{"formula": "Au6CuMo2", "sg": "#12", "xc": "ML-r²SCAN", "plasma frequency [eV]": 4.05}
{"formula": "Zn4Pt2Sc", "sg": "#1", "xc": "ML-r²SCAN", "plasma frequency [eV]": 3.66}
{"formula": "Pd12Ag4Cu3In2Ca3", "sg": "#99", "xc": "ML-r²SCAN", "plasma frequency [eV]": 4.33}
{"formula": "Co3Fe", "sg": "#194", "xc": "ML-r²SCAN", "plasma frequency [eV]": 6.64}
{"formula": "Co2MgY6", "sg": "#71", "xc": "ML-r²SCAN", "plasma frequency [eV]": 1.39}
{"formula": "Ti2Zn5Al", "sg": "I4/mmm", "xc": "ML-r²SCAN", "plasma frequency [eV]": 4.34}
{"formula": "Rh4In", "sg": "#164", "xc": "ML-r2SCAN, from the Fermi surface", "mean plasma energy ħω_p [eV]": 4.93}
{"formula": "InPd2Ba5", "sg": "#140", "xc": "ML-r²SCAN", "plasma frequency [eV]": 1.71}
{"formula": "Ca2Tl4NiSn", "sg": "P21/m", "xc": "ML-r²SCAN", "r2SCAN plasma frequency [eV]": 3.56}
{"formula": "Zn6Ag5La3", "sg": "#71", "xc": "ML-r²SCAN", "plasma frequency [eV]": 3.57}
{"formula": "Sr6AgBAuN", "sg": "R3", "xc": "ML-r²SCAN", "plasma frequency [eV]": 1.74}
{"formula": "Sn4Ag3MgSr2", "sg": "#115", "xc": "ML-r²SCAN", "plasma frequency [eV]": 4.55}
{"formula": "In4CoRh", "sg": "P4/mcc", "xc": "ML-r²SCAN", "plasma frequency [eV]": 3.62}
{"formula": "FeMo3V3", "sg": "#11", "xc": "ML-r²SCAN", "plasma frequency [eV]": 3.72}
{"formula": "In2V7TiC6", "sg": "#139", "xc": "ML-r²SCAN", "plasma frequency [eV]": 2.62}
{"formula": "ScPtGa2", "sg": "Cmcm", "xc": "ML-r²SCAN", "plasma frequency [eV]": 4.32}
{"formula": "Zn5CuTi6", "sg": "#65", "xc": "ML-r²SCAN", "plasma frequency [eV]": 2.88}
{"formula": "V6Sc5Ni", "sg": "Immm", "xc": "ML-r²SCAN", "plasma frequency [eV]": 1.84}
{"formula": "Rh2Cu5FeZn6Mn", "sg": "#123", "xc": "ML-r²SCAN", "plasma frequency [eV]": 4.49}
{"formula": "Rh3Cu3Ba14", "sg": "#187", "xc": "ML-r²SCAN", "plasma frequency [eV]": 1.40}
{"formula": "Zn5AgBa2", "sg": "#63", "xc": "ML-r²SCAN", "plasma frequency [eV]": 3.01}
{"formula": "SrAu2", "sg": "I41/amd", "xc": "ML-r²SCAN", "plasma frequency [eV]": 4.30}
{"formula": "LuHf4Ge", "sg": "#97", "xc": "ML-r²SCAN", "plasma frequency [eV]": 2.77}
{"formula": "Pd5ScTe", "sg": "#123", "xc": "ML-r²SCAN", "plasma frequency [eV]": 3.07}
{"formula": "Zn5Mg4Sc", "sg": "#123", "xc": "ML-r²SCAN", "plasma frequency [eV]": 6.12}
{"formula": "La2Pd3CuGa4", "sg": "P-4m2", "xc": "ML-r²SCAN", "plasma frequency [eV]": 4.40}
{"formula": "AgPd3Ti2", "sg": "#123", "xc": "ML-r²SCAN", "plasma frequency [eV]": 3.99}
{"formula": "AuPd7As2", "sg": "#139", "xc": "ML-r²SCAN", "plasma frequency [eV]": 4.65}
{"formula": "AlAuCa2", "sg": "#11", "xc": "ML-r²SCAN", "plasma frequency [eV]": 3.73}
{"formula": "Al2Ru3Si", "sg": "#65", "xc": "ML-r²SCAN", "plasma frequency [eV]": 6.65}
{"formula": "Ca14La2Cr6Ni", "sg": "P4/mmm", "xc": "ML-r²SCAN", "plasma frequency [eV]": 1.71}
{"formula": "Y2Si3Ga5", "sg": "#36", "xc": "ML-r²SCAN", "r2SCAN plasma frequency [eV]": 3.60}